Estimated by a model fitted to DFT

A beryllium substitutional on gallium paired with a sodium interstitial defect in beta-Ga2O3 was studied in estimated hybrid DFT (HSE06), where its pairing energy for neutral pair from neutral constituents (energy released on pairing) equals 4.04 eV. Within surrogate hybrid DFT (HSE06), a cadmium substitutional on aluminum paired with a sulfur substitutional on oxygen in corundum (Al2O3) is found to have a pairing energy for EF at the CBM (energy released on pairing) of 0.25 eV. F on C's site next to interstitial N in C in Fd-3m was studied in ML-hybrid DFT (HSE06), where its pairing energy for F_C^{1-} + N_i^{1-} ⇌ (F_C–N_i)^{2-} (energy released on pairing) equals 3.65 eV. A boron substitutional on silicon paired with a phosphorus substitutional on nitrogen in β-Si3N4 was studied in ML-hybrid DFT (HSE06), where its pairing energy for neutral pair from neutral constituents (energy released on pairing) equals 1.98 eV. A selenium substitutional on oxygen paired with a copper interstitial defect in monoclinic ZrO2 in P21/c was studied in surrogate hybrid DFT (HSE06), where its pairing energy for Se_O^{0} + Cu_i^{1-} ⇌ (Se_O–Cu_i)^{1-} (energy released on pairing) equals 0.69 eV. A chlorine interstitial defect paired with a manganese interstitial defect in bixbyite In2O3 was studied in ML-predicted hybrid DFT (HSE06), where its pairing energy for Cl_i^{1+} + Mn_i^{0} ⇌ (Cl_i–Mn_i)^{1+} (energy released on pairing) equals 0.37 eV. Ca on B's site next to Cl on N's site in h-BN in P63/mmc was studied in estimated hybrid DFT (HSE06), where its pairing energy for EF at midgap (energy released on pairing) equals 3.71 eV. Within ML-hybrid DFT (HSE06), Nb on Zr's site next to P on O's site in ZrSiO4 in I41/amd is found to have a pairing energy for neutral pair from neutral constituents (energy released on pairing) of 2.03 eV. Within ML-predicted hybrid DFT (HSE06), a cadmium substitutional on zinc paired with a tin substitutional on zinc in wurtzite ZnO is found to have a pairing energy for Cd_Zn^{0} + Sn_Zn^{2+} ⇌ (Cd_Zn–Sn_Zn)^{2+} (energy released on pairing) of 0.12 eV. Within ML-hybrid DFT (HSE06), Al on B's site next to interstitial As in cubic BAs in F-43m is found to have a pairing energy for neutral pair from neutral constituents (energy released on pairing) of 0.24 eV. Within surrogate hybrid DFT (HSE06), interstitial F next to interstitial F in tetragonal SrTiO3 in I4/mcm is found to have a pairing energy for F_i^{0} + F_i^{0} ⇌ (F_i–F_i)^{0} (energy released on pairing) of 0.85 eV. Within ML-predicted hybrid DFT (HSE06), a carbon substitutional on phosphorus paired with a zinc substitutional on gallium in zinc-blende GaP is found to have a pairing energy for EF at the VBM (energy released on pairing) of -0.17 eV. An aluminum substitutional on zinc paired with an arsenic substitutional on zinc in zinc-blende ZnS in F-43m was studied in ML-estimated hybrid DFT (HSE06), where its pairing energy for Al_Zn^{1+} + As_Zn^{1+} ⇌ (Al_Zn–As_Zn)^{2+} (energy released on pairing) equals -0.26 eV. A tin substitutional on hafnium paired with a tellurium substitutional on oxygen in monoclinic HfO2 in P21/c was studied in surrogate hybrid DFT (HSE06), where its pairing energy for EF at midgap (energy released on pairing) equals 0.78 eV. A carbon substitutional on oxygen paired with an oxygen vacancy in rhombohedral perovskite LaAlO3 was studied in ML-predicted hybrid DFT (HSE06), where its pairing energy for C_O^{1-} + V_O^{2+} ⇌ (C_O–V_O)^{1+} (energy released on pairing) equals 0.94 eV. A titanium substitutional on indium paired with an oxygen interstitial defect in zinc-blende InP in F-43m was studied in ML-estimated hybrid DFT (HSE06), where its pairing energy for EF at the VBM (energy released on pairing) equals 0.42 eV. Na on Mg's site next to Zn on Mg's site in MgO in Fm-3m was studied in ML-estimated hybrid DFT (HSE06), where its pairing energy for Na_Mg^{1-} + Zn_Mg^{0} ⇌ (Na_Mg–Zn_Mg)^{1-} (energy released on pairing) equals 0.07 eV. Within ML-estimated hybrid DFT (HSE06), a germanium substitutional on silicon paired with a sodium interstitial defect in β-SiC is found to have a pairing energy for EF at the CBM (energy released on pairing) of 0.07 eV. Within estimated hybrid DFT (HSE06), interstitial C next to interstitial Cr in diamond cubic Si in Fd-3m is found to have a pairing energy for C_i^{1-} + Cr_i^{1+} ⇌ (C_i–Cr_i)^{0} (energy released on pairing) of 2.08 eV. A rhenium substitutional on lanthanum paired with a strontium substitutional on lanthanum in A-type La2O3 was studied in estimated hybrid DFT (HSE06), where its pairing energy for Re_La^{4-} + Sr_La^{1-} ⇌ (Re_La–Sr_La)^{5-} (energy released on pairing) equals -0.35 eV. In on Zr's site next to interstitial O in HfZrO4 in Pc (an ordered alloy) was studied in ML-estimated hybrid DFT (HSE06), where its pairing energy for In_Zr^{1-} + O_i^{0} ⇌ (In_Zr–O_i)^{1-} (energy released on pairing) equals 0.17 eV. Within ML-estimated hybrid DFT (HSE06), a tantalum substitutional on molybdenum paired with a tungsten substitutional on molybdenum in 2H-MoS2 is found to have a pairing energy for Ta_Mo^{1-} + W_Mo^{0} ⇌ (Ta_Mo–W_Mo)^{1-} (energy released on pairing) of -0.13 eV. Within ML-hybrid DFT (HSE06), a hafnium substitutional on tin paired with a lithium interstitial defect in tetragonal SnO is found to have a pairing energy for neutral pair from neutral constituents (energy released on pairing) of 0.06 eV. Si on Al's site next to W on Al's site in wurtzite AlN in P63mc was studied in ML-estimated hybrid DFT (HSE06), where its pairing energy for Si_Al^{1+} + W_Al^{0} ⇌ (Si_Al–W_Al)^{1+} (energy released on pairing) equals 0.17 eV.